trigonal SiO2 (01-11) with a BeF2 (10-11) overlayer by ML-r2SCAN+rVV10 with HSE06 band edges → VBO (BeF2 relative to SiO2) -2.50 eV
Fm-3m CaS(100) on Fm-3m Ar(111) by ML-r2SCAN+rVV10 with HSE06 band edges → VBO (CaS relative to Ar) 5.80 eV
P-6c2 BaTiSi3O9(0001) on Pnnm InS(100) by ML-r2SCAN+rVV10 with HSE06 band edges → VBO (BaTiSi3O9 relative to InS) -1.58 eV
ScPtSb (100) with a KI (100) overlayer by ML-r2SCAN+rVV10 with HSE06 band edges → VBO (KI relative to ScPtSb) -3.94 eV
SrBi2Ta2O9 (110) with a Bi2Se3 (0001) overlayer by ML-r2SCAN+rVV10 with HSE06 band edges → VBO (Bi2Se3 relative to SrBi2Ta2O9) 1.25 eV
MgO (100) with a ZnF2 (100) overlayer, fit 2 by ML-r2SCAN+rVV10 with HSE06 band edges → VBO (ZnF2 relative to MgO) -2.47 eV
tetragonal GeO2 (101) with a K3Sb (0001) overlayer by ML-r2SCAN+rVV10 with HSE06 band edges → VBO (K3Sb relative to GeO2) 3.44 eV
hexagonal CdO (11-20) with an Ag2BaSnSe4 (001) overlayer by ML-r2SCAN+rVV10 with HSE06 band edges → VBO (Ag2BaSnSe4 relative to CdO) 1.82 eV
orthorhombic SrZrO3 (010) with an AgGaS2 (101) overlayer by ML-r2SCAN+rVV10 with HSE06 band edges → VBO (AgGaS2 relative to SrZrO3) 1.86 eV
cubic GaN (100) with a TiS3 (10-1) overlayer by ML-r2SCAN+rVV10 with HSE06 band edges → VBO (TiS3 relative to GaN) 1.81 eV
SrAl4O7 (110) with a hexagonal MoTe2 (0001) overlayer by ML-r2SCAN+rVV10 with HSE06 band edges → VBO (MoTe2 relative to SrAl4O7) 1.53 eV
SiC2N4 (110) with a SrS2 (112) overlayer by ML-r2SCAN+rVV10 with HSE06 band edges → VBO (SrS2 relative to SiC2N4) 2.17 eV
Pa-3 SrN2O6(100) on Fm-3m CrN(100) by ML-r2SCAN+rVV10 with HSE06 band edges → VBO (SrN2O6 relative to CrN) -4.12 eV
Ba5Ta4O15 (0001) with a hexagonal CdS (10-10) overlayer by ML-r2SCAN+rVV10 with HSE06 band edges → VBO (CdS relative to Ba5Ta4O15) 1.21 eV
PbTe (100) with a K3Bi (0001) overlayer by ML-r2SCAN+rVV10 with HSE06 band edges → VBO (K3Bi relative to PbTe) 0.87 eV
MgGeP2 (100) with a BaNiF6 (11-20) overlayer by ML-r2SCAN+rVV10 with HSE06 band edges → VBO (BaNiF6 relative to MgGeP2) -3.06 eV
R-3c AlF3(01-12) on F-43m InP(111)B by ML-r2SCAN+rVV10 with HSE06 band edges → VBO (AlF3 relative to InP) -6.94 eV
GdNbO4 (110) with a PrAlO3 (01-12) overlayer by ML-r2SCAN+rVV10 with HSE06 band edges (remark: 4f levels left out) → VBO (PrAlO3 relative to GdNbO4) 1.16 eV
CuInS2 (110) with a MgF2 (101) overlayer by ML-r2SCAN+rVV10 with HSE06 band edges → VBO (MgF2 relative to CuInS2) -5.22 eV
cubic C (100) with an YCuS2 (100) overlayer by ML-r2SCAN+rVV10 with HSE06 band edges → VBO (YCuS2 relative to C) -0.23 eV
Cmce LaOS(110) on Fm-3m Li2S(111) by ML-r2SCAN+rVV10 with HSE06 band edges → VBO (LaOS relative to Li2S) 1.29 eV
F-43m BeS(110) on Fm-3m HfO2(110), fit 2 by ML-r2SCAN+rVV10 with HSE06 band edges → VBO (BeS relative to HfO2) 1.90 eV
GeSe (001) with a CdP2 (100) overlayer by ML-r2SCAN+rVV10 with HSE06 band edges → VBO (CdP2 relative to GeSe) -0.31 eV
Fmmm Rb2P3(001) on F-43m CdS(100) by ML-r2SCAN+rVV10 with HSE06 band edges → VBO (Rb2P3 relative to CdS) 1.94 eV